Mg(NO3)2 (magnesium dinitrate) (space group Pa-3) by ML-r2SCAN+U → modulus of elasticity in shear 16.4 GPa
triclinic calcium arsenate fluoride apatite by ML-r2SCAN → ε_∞ (r2SCAN) 2.95
Cs3B6H12Se4Cl (space group P-1) by ML-r2SCAN → predicted E_gap 4.61 eV
a-Si30.5Ca2.8Zr1.8O60.4N4.5 by ML-r2SCAN+rVV10 (remark: a learned potential made the glass) → Young's modulus 76 GPa
a-Sr-Al-O (cation ratio Sr:Al = 50:50) by ML-r2SCAN+rVV10 (remark: a learned potential made the glass) → E_form -3.23 eV per atom
Cu2MgS4Si (space group Pmn2_1), interstitial Cr by an ML model of the study of a defect (r2SCAN, against HSE06's band edges) (remark: further charges may be stable) → defect formation enthalpy at mid-gap E_F under the growth conditions most favourable to the defect 2.61 eV
Mn3N3Y (space group Pmmm) by ML-r2SCAN → formation enthalpy -0.90 eV per atom
a-Ga-Y-Si-O (cation ratio Ga:Y:Si = 57:28:15) by ML-r2SCAN with HSE06's shift (remark: a learned potential made the glass; this method failed a lab check) → predicted Tauc gap 4.41 eV
Co-Fe-Ta metallic glass (31 at.% Fe and 13 at.% Ta, balance Co) by ML-r2SCAN (remark: a learned potential made the glass) → density ρ 10.12 g cm⁻³
Mg3Nb18Pt2Au (space group Pm-3), (211) surface by ML-r2SCAN → electron work function 3.87 eV
Zn6Cd4Ga5Co15Te40 (space group R-3m), at 300 K by ML-r2SCAN → k_L (no isotope scattering) 3.5 W/mK
Bi4Sb2S9 (space group P-1), S vacancy by ML-r2SCAN+rVV10 with HSE06 band edges (remark: further charges may be stable) → (1+/0) level relative to the valence band maximum 1.34 eV
C5CoLi11NO7S (space group P2_1) by ML-r2SCAN+rVV10 → bulk modulus B_0 57 GPa
AgGeP3Sn (space group Cm), (010) surface plane by ML-RPBE → DFT-RPBE CO adsorption energy -0.38 eV
Sr5Pt6Ga6 (space group Im-3m), Ga migration by the vacancy mechanism, path: the easiest by ML-r2SCAN on a learned potential's paths → migration barrier 1.56 eV
Bi2C3Ti5 (space group R-3m) by ML-r2SCAN → predicted E_gap 0.00 eV
ScBi2O4I (space group P4/mmm) by ML-HSE06 → ion-clamped dielectric constant 6.04
junction between InxAl1−xAs (x = 0.875) and In0.25Al0.75As0.1875P0.8125, pseudomorphic on GaAs(001) by ML-HSE06 + spin-orbit coupling (remark: this method failed a lab check) → conduction band offset (In0.25Al0.75As0.1875P0.8125 relative to In0.875Al0.125As) 0.45 eV
Fe6Ga2Ni3Pt2 (space group P4/mmm) by ML-r2SCAN → bulk modulus B_0 184 GPa
Ba3Y2ZrAl2O11 (space group P21) by ML-r2SCAN → hole effective mass m_h* 5.1 m_0
BaCuPuSeTe2 (space group P-1), H substitutional on Te by ML-DD-RSH-CAM (remark: further charges may be stable) → (1+/0) level relative to the valence band maximum 0.71 eV
two-layer Cu3Te2O6Br2 slab by ML-r2SCAN+rVV10 (remark: this method failed a lab check) → separation work 0.272 J m⁻²
Ag(111) on a ScN(001) substrate by ML-r2SCAN+rVV10 (remark: this method failed a lab check) → work of interfacial separation per unit area 1.06 J m⁻²
Ca3FeO7Rh (space group I4mm) by ML-r2SCAN+U → Drude plasma frequency 2.31 eV